Compound & Functional & Schottky barrier Φ$_n$ [eV] \\
\hline
Os(0001) bonded to ZnTiO$_3$(0001) (ilmenite type) & ML-r²SCAN+rVV10 with HSE06 band edges & 2.14 \\
Nb(110) on ZnWO4(010) (wolframite structure) & ML-r²SCAN+rVV10 with HSE06 band edges & 0.42 \\
Ru(0001) bonded to TiO$_2$(001) (anatase structure) & ML-r²SCAN+rVV10 with HSE06 band edges & 0.42 \\
CuAu(101) bonded to ZrO$_2$(210) (polar orthorhombic hafnia structure) & ML-r²SCAN+rVV10 with HSE06 band edges & 2.36 \\